compound	functional	VBM of the film relative to the substrate [eV]
TiO$_{2}$(101) (I4$_{1}$/amd) covered by Y$_{2}$O$_{3}$(110) (Ia$\bar{3}$)	ML-r2SCAN+rVV10 with HSE06 band edges	0.18